Provenance: each value below was estimated by a machine-learned model emulating the named method, and none was calculated or measured. Some random noise has been added.

The short answer is that the ML-estimated HSE06 defect-defect binding energy for one Y atom in place of a host Ti atom and one As atom in place of a host O atom in adjacent positions in the tetragonal SrTiO3 lattice (remark: all defects neutral) is 0.7 eV.
We consider one S atom in place of a host O atom next to As on the O sublattice in wurtzite BeO, for which the ML-estimated HSE06 pair dissociation energy (energy needed to split the neutral pair into isolated neutral defects) is 0.8 eV.
We consider a single Mo interstitial trapped at the B monovacancy in BN (P63/mmc), for which the ML-estimated HSE06 pair stabilization energy (energy saved by combining two neutral defects into a neutral complex) is 8.0 eV.
Using ML-estimated HSE06, we find that the pair binding energy (neutral charge states, negative if unbound) for the 1NN complex of substitutional Ga on the Zn site with an extra Zn atom between lattice sites in wurtzite ZnO is 0.2 eV.
Here the association energy (energy released on pairing, with all species neutral) for P at a site normally held by O next to one B atom in an interstitial position in β-Ga2O3 is given by ML-estimated HSE06 as 1.8 eV.
Here the neutral binding energy (referenced to the two isolated neutral defects, positive if pairing is favoured) for Cu substituting for Si directly beside Cr on the Si sublattice in SiC (P63mc) is given by ML-estimated HSE06 as about 1.0 eV.
For Pd at an interstitial site and the Se-on-O substitution on neighbouring sites in TiO2 (P42/mnm), the binding energy (cost of moving the two defects far apart, all species neutral) expected from ML-estimated HSE06 is about 0.7 eV.
Estimated binding energy (energy released when two neutral defects form a neutral pair) for an extra Mn atom between lattice sites and Ge substituting for Sn on neighbouring sites in litharge-type SnO (ML-estimated HSE06): -0.13 eV.
For a system consisting of a complex of Hf substituting for Ti and Ge occupying one Ti site at nearest-neighbour separation in TiO2 (P42/mnm), the ML-estimated HSE06 neutral binding energy (referenced to the two isolated neutral defects, positive if pairing is favoured) is about 0.22 eV.
Entry for the nearest-neighbour configuration of the Cr-on-Ca substitution and the S-on-F substitution in CaF2 (Fm-3m): ML-estimated HSE06 binding energy (energy released when two neutral defects form a neutral pair) = 7.0 eV.
With ML-estimated HSE06, the neutral complex binding energy for a single Te atom replacing O and an interstitial Ni atom on neighbouring sites in Ga2O3 is about -0.40 eV.
If ML-estimated HSE06 is used for Cl at a site normally held by P directly beside interstitial S in InP, the resulting neutral binding energy (referenced to the two isolated neutral defects, positive if pairing is favoured) is about 1.8 eV.
As for TiO2 (I41/amd) with interstitial Mn sitting right next to one Ag atom in an interstitial position, the pairing energy (isolated neutral defects minus neutral pair, positive if bound) with ML-estimated HSE06 comes out at 0.14 eV.
The defect-pair binding energy (all species neutral, positive for attraction) obtained with ML-estimated HSE06 for Li at an interstitial site directly beside Au on the Si sublattice in α-quartz SiO2 is 5.50 eV.
For the 1NN complex of substitutional Cr on the In site with a vacant P site in InP (F-43m), the defect binding energy (pair and separate parts all uncharged, positive means bound) expected from ML-estimated HSE06 is -0.1 eV.
